Estimated by a model fitted to DFT

zinc-blende SiC, P–Be defect pair (PC–BeSi); ML-hybrid DFT (HSE06); binding energy (positive if they attract) (Fermi level at the valence band's top): 1.1 eV
corundum Al2O3, interstitial Pt (Pt(i)) diffusion, 4+ charge state; ML-DFT (r2SCAN); migration barrier: 4.23 eV
polar orthorhombic HfO2 [Pca21], vacancy–Te defect pair (VHf–TeO); ML-predicted hybrid DFT (HSE06); binding energy (positive if they attract) (Te_O(+2) + v_Hf(0) → Te_O–v_Hf(+2)): 6.82 eV
h-BN [P63/mmc], B on N's site next to Lu on B's site; ML-estimated hybrid DFT (HSE06) (remark: shallow levels aren't counted); transition level above valence band (0/-1): 3.78 eV
m-ZrO2, Cu–vacancy defect pair (Cu(i)–V(Zr)); ML-predicted hybrid DFT (HSE06) (remark: shallow levels aren't counted); transition level above valence band (+1/-1): 1.46 eV
Ge, N–As defect pair (N(i)–As(Ge)); ML-hybrid DFT (HSE06); binding energy (positive if they attract) (between neutral defects): 0.91 eV
α-quartz SiO2, interstitial N (N(i)) diffusion, 3+ charge state; ML-predicted DFT (r2SCAN); migration barrier: 1.36 eV
rutile SnO2, interstitial Ge (Ge(i)) diffusion, 4+ charge state; estimated DFT (r2SCAN); migration barrier: 0.51 eV